Machine-learning estimates, not calculations

ML-estimated HSE06 gives the Ca_Al substitutional defect as a nearest neighbour of a single Be atom replacing Al in α-Al2O3 [R-3c] an energy lowering upon pairing, Be_Al(0) + Ca_Al(0) → Be_Al–Ca_Al(0) of 1.14 eV. ML-HSE06 predicts that a complex of Sc in place of one Y atom and a vacancy on the Y site in bixbyite Y2O3 has an energy gain upon Sc_Y(0) + v_Y(-3) → Sc_Y–v_Y(-3) of 0.14 eV. ML-estimated HSE06 predicts that Ca on Hf's site next to interstitial K in monoclinic HfO2 [P21/c] has a neutral-state association energy of 4.6 eV. estimated HSE06 predicts that the Zn_Sc-Zr_Sc pair in bixbyite Sc2O3 has a binding energy (positive if they attract) (Fermi level at mid-gap) of 0.44 eV. ML-predicted HSE06 predicts that the nearest-neighbour pair of an extra Be atom between lattice sites and interstitial Fe in zinc-blende GaAs has a binding energy (positive if they attract) (between neutral defects) of 0.49 eV. ML-estimated HSE06 predicts that Sn substituting for Mo directly beside the F_i defect in 2H-MoS2 has a complex binding energy for total charge -1 of 0.2 eV. estimated r2SCAN gives Te-site N with an adjacent Te vacancy carrying total charge +2 in CdTe [F-43m] (zinc-blende) a migration barrier of 1.44 eV. estimated HSE06 predicts that a Ta_Si substitution next to interstitial H in zircon-type HfSiO4 has a complex binding energy for total charge -2 of 0.71 eV. ML-HSE06 predicts that Re on Ga's site next to interstitial Be in hexagonal GaN has a binding energy (attraction positive) for Re_Ga(+1) + Be_i(+2) → Re_Ga–Be_i(+3) of -0.73 eV. surrogate HSE06 gives N replacing a C atom paired with Sr on the C site in diamond (C) a binding energy (positive if they attract) (between neutral defects) of 5.39 eV. ML-predicted HSE06 gives a nearest-neighbor pair of substitutional Y on the Al sublattice and Ba substituting for Al in wurtzite AlN a binding energy (positive if they attract) (Ba_Al(+1) + Y_Al(0) → Ba_Al–Y_Al(+1)) of 0.21 eV. estimated HSE06 gives the Re_In-Fe_i complex in bixbyite In2O3 an energy released by the reaction Re_In(+1) + Fe_i(0) → Re_In–Fe_i(+1) of 0.43 eV. ML-estimated HSE06 predicts that a complex of Hf substituting for Zn and Cu occupying one Zn site at nearest-neighbour separation in zincite (ZnO) has a binding energy of the neutral pair of 0.81 eV. ML-estimated r2SCAN predicts that S_Te with a neighbouring V_Te, q = 0 in ZnTe (zinc-blende) has a migration barrier of 1.93 eV. estimated DFT-HSE06 gives a defect pair of a substitutional vanadium dopant and a Cl interstitial defect in silicon (remark: shallow levels aren't counted) an Ec − ε(+/0) of 0.74 eV. ML-predicted HSE06 gives the nearest-neighbour configuration of the V_Cu defect and one Fe atom in place of a host Cu atom in cuprite Cu2O an equilibrium binding energy at the conduction band's bottom of 0.16 eV. ML-estimated HSE06 predicts that the Ba_Mg substitutional defect as a nearest neighbour of H at an interstitial site in rock-salt MgO (remark: shallow levels aren't counted) has a transition level for +1/-1 relative to the VBM of 4.89 eV. estimated HSE06 gives Fe substituting for Ti and a single In atom replacing Sr on neighbouring sites in tetragonal SrTiO3 [I4/mcm] (remark: shallow levels aren't counted) a +3/+2 ionization level above the VBM of 0.37 eV. ML-estimated r2SCAN predicts that mobile interstitial Hf in charge state +2 in fluorite CaF2 has a rate-limiting migration barrier of 2.24 eV. estimated HSE06 gives a nearest-neighbor pair of tungsten at a zirconium site and nitrogen replacing an oxygen atom in Hf0.5Zr0.5O2 in hafnia's polar orthorhombic form, with Hf and Zr in alternate (001) planes a binding energy (attraction positive) for N_O(+1) + W_Zr(+2) → N_O–W_Zr(+3) of 0.4 eV. ML-HSE06 gives interstitial Na beside a Mn_i interstitial in zinc-blende SiGe (an ordered alloy) a binding energy for all-neutral constituents of 0.3 eV. ML-predicted HSE06 predicts that a vacancy left by a missing La atom immediately neighbouring Mn on the La sublattice in A-La2O3 has a binding energy in the neutral charge state of 1.39 eV. ML-predicted r2SCAN predicts that Ta_i with charge +5 in AlAs [F-43m] (zinc-blende) has a migration energy of 2.35 eV. estimated r2SCAN predicts that Mo in interstitial configuration carrying total charge +1 in zinc-blende BAs has a migration energy of 2.56 eV.